The (01-12) surface of ZnTcF6 (R-3) (from the bulk band edges) was studied in ML-r²SCAN+U, where its ionization potential (IP) equals 8.8 eV.